Surrogate-model predictions

baddeleyite-type hafnium(IV) oxide, copper substitutional on hafnium neighboring a silicon substitutional on oxygen
functional: estimated DFT-HSE06
remark: shallow levels aren't counted
(−3/−5) transition level above the valence band: 4.41 eV

HfZrO4 (space group Pc), vacancy of Hf next to a vacancy of Hf, an ordered alloy
functional: ML-DFT-HSE06
remark: shallow levels aren't counted
(−6/−8) transition level above the valence band: 2.57 eV

baddeleyite (zirconium(IV) oxide), iron substitutional on zirconium neighboring the chromium interstitial
functional: ML-estimated DFT-HSE06
remark: shallow levels aren't counted
(−1/−2) double acceptor level above the valence band: 4.48 eV

diamond (carbon), substitutional silicon impurity neighboring interstitial carbon
functional: ML-DFT-HSE06
remark: shallow levels aren't counted
(0/−1) acceptor level above the valence band: 3.33 eV

quartz (silicon(IV) oxide) (space group P3$_2$21), aluminum substitutional on silicon neighboring the hydrogen interstitial
functional: ML-DFT-HSE06
remark: shallow levels aren't counted
(0/−2) transition level above the valence band: 6.41 eV

B4 zinc monoxide, arsenic substitutional on oxygen neighboring a tellurium substitutional on oxygen
functional: surrogate DFT-HSE06
remark: shallow levels aren't counted
(+1/0) donor level above the valence band: 1.32 eV

cassiterite (tin(IV) oxide), antimony substitutional on tin neighboring the chlorine interstitial
functional: ML-estimated DFT-HSE06
remark: shallow levels aren't counted
(+2/+1) double donor level above the valence band: 2.83 eV

zinc-blende gallium monoarsenide (space group F$\bar{4}$3m), beryllium interstitial neighboring the oxygen interstitial
functional: ML-DFT-HSE06
remark: shallow levels aren't counted
(+2/0) transition level above the valence band: 1 eV

3C-gallium monophosphide, missing gallium atom neighboring the iron interstitial
functional: ML-estimated DFT-HSE06
remark: shallow levels aren't counted
(0/−1) acceptor level above the valence band: 0.37 eV

4H-SiC (space group P63mc), Co on C's site next to interstitial Cl
functional: ML-DFT-HSE06
remark: shallow levels aren't counted
(0/−2) transition level above the valence band: 2.88 eV

hafnium(IV) silicate (space group I4$_1$/amd), rhenium substitutional on silicon neighboring interstitial hafnium
functional: ML-predicted DFT-HSE06
remark: shallow levels aren't counted
(−3/−4) transition level above the valence band: 7.19 eV

theta-aluminum(III) oxide, sodium substitutional on aluminum neighboring the nickel interstitial
functional: ML-DFT-HSE06
remark: shallow levels aren't counted
(+1/0) donor level above the valence band: 1.03 eV

tetragonal SrTiO3 (space group I4/mcm), Ba on Ti's site next to N on O's site
functional: surrogate DFT-HSE06
remark: shallow levels aren't counted
(+2/+1) double donor level above the valence band: 1.59 eV

2H-aluminium nitride, calcium substitutional on aluminum neighboring the nickel interstitial
functional: ML-DFT-HSE06
remark: shallow levels aren't counted
(+2/+1) double donor level above the valence band: 0.15 eV

zinc-blende indium monophosphide (space group F$\bar{4}$3m), chlorine interstitial neighboring the lithium interstitial
functional: ML-estimated DFT-HSE06
remark: shallow levels aren't counted
(+2/0) transition level above the valence band: 0.51 eV

rutile GeO2 (space group P42/mnm), Al on Ge's site next to Na on Ge's site
functional: ML-DFT-HSE06
remark: shallow levels aren't counted
(−1/−2) double acceptor level above the valence band: 1.27 eV